Estimated by a model fitted to DFT

formula & symmetry & system & method & result \\
\hline
wurtzite ZnO & P63mc & substitutional Ag on the Zn site with the Ca-on-Zn substitution as its nearest neighbour & ML-estimated HSE06 & Fermi-level-dependent binding energy at the valence band's top 0.06 eV \\
cubic In2O3 & - & Cd on In's site next to interstitial N & estimated HSE06 & binding energy with the Fermi level at mid-gap 1.4 eV \\
monoclinic HfO2 & - & N at a site normally held by O immediately neighbouring the N-on-O substitution & surrogate HSE06 & binding energy evaluated at mid-gap -0.29 eV \\
anatase TiO2 & - & extra Fe atom between lattice sites directly beside the Si_O substitutional defect & ML-HSE06 & stabilization energy of the pair in Si_O(+1) + Fe_i(+1) → Si_O–Fe_i(+2) 0.51 eV \\
InGaZnO4 & P2/m & 1NN complex of the Mg-on-In substitution with Ta on the Zn sublattice, an ordered alloy & ML-HSE06 & binding energy (positive if they attract) (Mg_In(-1) + Ta_Zn(+2) → Mg_In–Ta_Zn(+1)) 0.68 eV \\
diamond (C) & - & complex of substitutional B on the C sublattice and a V_C vacancy & estimated HSE06 & binding energy evaluated at mid-gap 1.92 eV \\
zircon (ZrSiO4) & - & complex of substitutional fluorine on the oxygen sublattice and selenium in place of one oxygen atom & surrogate HSE06 & binding energy for E_F pinned at the valence band's top -0.62 eV \\
rutile SnO2 & - & nearest-neighbor pair of a N atom occupying an O site and Ca replacing a Sn atom & ML-estimated HSE06 & binding energy (positive if they attract) (between neutral defects) 1.64 eV \\
baddeleyite (ZrO2) & - & Ba_Zr-Ta_Zr pair & ML-estimated HSE06 & binding energy with pair and constituents neutral 3.25 eV \\
alpha-BeO & - & complex of Cl replacing an O atom and S on the O site & ML-estimated HSE06 & pair binding energy (Cl_O(-1) + S_O(0) → Cl_O–S_O(-1)) 0.91 eV \\
wurtzite GaN & - & Ag-on-Ga substitution next to a vacancy left by a missing Ga atom & surrogate HSE06 & complex binding energy for total charge -3 -0.33 eV \\
alpha-quartz SiO2 & P3221 & nearest-neighbor pair of substitutional P on the Si sublattice and substitutional Ge on the Si sublattice & ML-predicted HSE06 & binding energy for Ge_Si(0) + P_Si(-1) → Ge_Si–P_Si(-1) 1.11 eV \\
diamond cubic Si & - & P substituting for Si in the first coordination shell of interstitial Ni & ML-estimated HSE06 & defect-pair binding energy for P_Si(+1) + Ni_i(0) → P_Si–Ni_i(+1) -0.08 eV \\
zinc-blende AlAs & - & complex of carbon on the arsenic site and niobium in place of one aluminum atom & estimated HSE06 & neutral complex dissociation energy 1.69 eV \\
2H-WSe2 & - & Hf at a W site paired with a W atom occupying a Se site & ML-predicted HSE06 & stabilization energy of the pair in Hf_W(-1) + W_Se(0) → Hf_W–W_Se(-1) 0.06 eV \\
β-Si3N4 & - & Be_Si-Ti_Si complex & ML-estimated HSE06 & binding energy (positive if they attract) (Be_Si(0) + Ti_Si(0) → Be_Si–Ti_Si(0)) 0.4 eV \\